Estimated by a model fitted to DFT

Calculations on R-3m As(0001) covered by I4/mmm TiAl3(001) with surrogate r2SCAN+rVV10 yield a W_sep of 1.9 J m-2.
Calculations on P-4m2 AlInAs2(112) [zincblende (110)] covered by I-42d CdSnAs2(110) with surrogate r2SCAN+rVV10 yield a W_sep of 1.46 J m-2.
With surrogate r2SCAN+rVV10, we obtain for Fm-3m NaCl(110) on R3m RbIO3(11-20) a W_sep of 0.36 J m-2.
Calculations on Cmcm BaPd(010) covered by Pm-3m TaIr3(111) with surrogate r2SCAN+rVV10 yield a W_sep of 2.11 J m-2.
With surrogate r2SCAN+rVV10, we obtain for Fm-3m Ir2P(100) on F-43m GaP(110) (remark: this method failed a lab check: work of separation) a W_sep of 4.17 J m-2.
Calculations on Fdd2 Y3Ge5(011) covered by Pnma PtSi(100) with surrogate r2SCAN+rVV10 yield a W_sep of 2.4 J m-2.
With surrogate r2SCAN+rVV10, we obtain for Fd-3m YRh2(111) on Pm-3m LaCd(111) a W_sep of 3.93 J m-2.
Calculations on Fm-3m BaS(100) covered by P-3m1 CaI2(0001) with surrogate r2SCAN+rVV10 yield a W_sep of 0.21 J m-2.
Calculations on Fm-3m ScAs(100) on P63/mmc WS2(0001) with surrogate r2SCAN+rVV10 (remark: this method failed a lab check: work of separation) yield a W_sep of 0.3 J m-2.
With surrogate r2SCAN+rVV10, we obtain for I4_1md NbAs(103) covered by P6_3/mmc MnAs(10-10) a W_sep of 1.32 J m-2.
Calculations on Pnnm FeSe2(001) covered by Pm-3m BaZrO3(100) with surrogate r2SCAN+rVV10 yield a W_sep of 0.73 J m-2.
Calculations on In(101) on SnO2-ended BaSnO3(001) (cubic perovskite structure) with surrogate r2SCAN+rVV10 (remark: this method failed a lab check: a work of adhesion's change between two substrates) yield a W_sep of 1.15 J m-2.
With surrogate r2SCAN+rVV10, we obtain for B-type pentoxide-type Ta2O5(100) with an Os(0001) overlayer (remark: this method failed a lab check: a work of adhesion's change between two substrates) a W_sep of 1.3 J m-2.
With surrogate r2SCAN+rVV10, we obtain for HfO2(001) (tetragonal zirconia type) with a Ce(001) overlayer (remark: this method failed a lab check: a work of adhesion's change between two substrates) a W_sep of 1.99 J m-2.
Calculations on Fm-3m SnF3(100) covered by Cmce LaOS(201) with surrogate r2SCAN+rVV10 yield a W_sep of 0.98 J m-2.
Calculations on P-3m1 Mg3Nb6O11(0001) covered by Pnma TcP3(100) with surrogate r2SCAN+rVV10 yield a W_sep of 1.37 J m-2.
With surrogate r2SCAN+rVV10, we obtain for Pm-3m PrB6(111) covered by P6_3/mmc Cr2AlC(0001) a W_sep of 4.04 J m-2.
Calculations on GeO2(110) (rutile type) with a Ce(001) overlayer with surrogate r2SCAN+rVV10 (remark: this method failed a lab check: a work of adhesion's change between two substrates) yield a W_sep of 2.82 J m-2.
Calculations on R-3 CaPtF6(01-12) covered by P-3m1 TiS2(0001) with surrogate r2SCAN+rVV10 yield a W_sep of 0.21 J m-2.
Calculations on F-43m YPtSb(100) covered by Fd-3m TiW(100) [bcc (100)] with surrogate r2SCAN+rVV10 (remark: this method failed a lab check: work of separation) yield a W_sep of 2.83 J m-2.
Calculations on R-3m NaYS2(10-11) covered by I4_1md TaAs(103) with surrogate r2SCAN+rVV10 (remark: this method failed a lab check: work of separation) yield a W_sep of 0.72 J m-2.
Calculations on I4/m Ba2CaWO6(101) covered by Fm-3m K2PtCl6(111) with surrogate r2SCAN+rVV10 yield a W_sep of 0.79 J m-2.
With surrogate r2SCAN+rVV10, we obtain for P-1 In4Sn3O12(100) covered by Fm-3m Rh(110) (remark: this method failed a lab check: work of separation) a W_sep of 2.03 J m-2.
With surrogate r2SCAN+rVV10, we obtain for I41/amd Sn(100) on Pm-3m NdZn(100) a W_sep of 2.13 J m-2.